# Machine-learning estimates for known or invented materials (not simulated directly)

Compound	Theory	Remark	Formation energy per atom [eV per atom]
amorphous silicon strontium titanium oxide (Si0.62Sr0.26Ti0.12O1.74)	ML-DFT-r2SCAN	a learned potential made the glass	-3.08
amorphous SiMgON (21.1 at.% Si, 19.4 at.% Mg, 55.3 at.% O and 4.2 at.% N)	ML-DFT-r2SCAN	a learned potential made the glass	-2.78
amorphous As51Ti42Y7 oxide	ML-DFT-r2SCAN	a learned potential made the glass	-2.44
amorphous Al49Si41La10 oxide	ML-DFT-r2SCAN	a learned potential made the glass	-3.10
amorphous As-Se-S-Si (33 at.% Se, 13 at.% S and 3 at.% Si, balance As)	ML-r²SCAN+D3	a learned potential made the glass	-0.04
amorphous SiTaON (25.6 at.% Si, 7.7 at.% Ta, 59.4 at.% O and 7.3 at.% N)	ML-DFT-r2SCAN	a learned potential made the glass	-2.66
amorphous Se-Ge-Ga (13 at.% Ge and 9 at.% Ga, balance Se)	ML-r²SCAN+D3	a learned potential made the glass	-0.16
amorphous Si50Mg37Ti13 oxynitride with 21% N	ML-DFT-r2SCAN	a learned potential made the glass	-2.53
amorphous Ge72Y26Mg2 oxide	ML-DFT-r2SCAN	a learned potential made the glass	-2.49
amorphous SrMgSiON (25.5 at.% Sr, 12.5 at.% Mg, 10.1 at.% Si, 39.5 at.% O and 12.5 at.% N)	ML-DFT-r2SCAN	a learned potential made the glass	-2.44
amorphous As-Se-S (36 at.% Se and 13 at.% S, balance As)	ML-r²SCAN+D3	a learned potential made the glass	-0.01
amorphous SiTiON (32 at.% Si, 5.2 at.% Ti, 39.6 at.% O and 23.2 at.% N)	ML-DFT-r2SCAN	a learned potential made the glass	-2.15
amorphous Sc51Al44Si5 oxide	ML-DFT-r2SCAN	a learned potential made the glass	-3.36
amorphous Se-Te-As-Ge (26 at.% Te, 22 at.% As and 17 at.% Ge, balance Se)	ML-r²SCAN+D3	a learned potential made the glass	-0.02
amorphous Ta60Ge40 oxide	ML-DFT-r2SCAN	a learned potential made the glass	-2.61
amorphous Si-S-Ge (14 at.% S and 11 at.% Ge, balance Si)	ML-r²SCAN+D3	a learned potential made the glass	-0.33
amorphous S-Se-As (21 at.% Se and 9 at.% As, balance S)	ML-r²SCAN+D3	a learned potential made the glass	0.04
amorphous As65Ga9Te12Se14	ML-r²SCAN+D3	a learned potential made the glass	-0.01
amorphous SiTaON (27.4 at.% Si, 6.9 at.% Ta, 53.2 at.% O and 12.5 at.% N)	ML-DFT-r2SCAN	a learned potential made the glass	-2.47
amorphous As-Se-Si-Te (30 at.% Se, 19 at.% Si and 15 at.% Te, balance As)	ML-r²SCAN+D3	a learned potential made the glass	-0.08
amorphous SbSe9	ML-r²SCAN+D3	a learned potential made the glass	0.05
amorphous Mg45Si39Y16 oxynitride with 28% N	ML-DFT-r2SCAN	a learned potential made the glass	-2.52
amorphous Se-S (28 at.% S, balance Se)	ML-r²SCAN+D3	a learned potential made the glass	0.07
amorphous aluminum silicon tantalum oxide (Al0.47Si0.34Ta0.19O1.86)	ML-DFT-r2SCAN	a learned potential made the glass	-2.99
amorphous Si52Ta44Y4 oxynitride with 6% N	ML-DFT-r2SCAN	a learned potential made the glass	-2.82
amorphous Mg48La33Ta14Si5 oxide	ML-DFT-r2SCAN	a learned potential made the glass	-3.16
amorphous Te-S-Ge-As (24 at.% S, 11 at.% Ge and 6 at.% As, balance Te)	ML-r²SCAN+D3	a learned potential made the glass	0.00
amorphous SiTiMgON (33.3 at.% Si, 3 at.% Ti, 1.5 at.% Mg, 37.9 at.% O and 24.2 at.% N)	ML-DFT-r2SCAN	a learned potential made the glass	-2.11
amorphous Te-S-As-Ge (35 at.% S, 12 at.% As and 8 at.% Ge, balance Te)	ML-r²SCAN+D3	a learned potential made the glass	-0.01
amorphous LaSiMgTiON (15.2 at.% La, 15.2 at.% Si, 9.3 at.% Mg, 2.5 at.% Ti, 37.5 at.% O and 20.2 at.% N)	ML-DFT-r2SCAN	a learned potential made the glass	-2.55
amorphous LaTeON (22 at.% La, 18 at.% Te, 42 at.% O and 18 at.% N)	ML-DFT-r2SCAN	a learned potential made the glass	-2.05
amorphous S-Te-Si-Ga (20 at.% Te, 17 at.% Si and 11 at.% Ga, balance S)	ML-r²SCAN+D3	a learned potential made the glass	-0.47